amorphous Al2O3-SiO2-K2O (41.3 mol% SiO2 and 8.7 mol% K2O, balance Al2O3) | ML-r2SCAN (remark: a learned potential made the glass) | static dielectric constant: 6.72
amorphous In2O3-GeO2-WO3 (37 mol% In2O3 and 15.1 mol% WO3, balance GeO2) | ML-r2SCAN (remark: a learned potential made the glass) | static dielectric constant: 12.9
amorphous La2O3/Al2O3-doped SiO2 (12.4 mol% La2O3 and 5.3 mol% Al2O3) | ML-r2SCAN (remark: a learned potential made the glass) | static dielectric constant: 7.8
amorphous SiO2-In2O3 (27.4 mol% In2O3, balance SiO2) | ML-r2SCAN (remark: a learned potential made the glass) | static dielectric constant: 8.2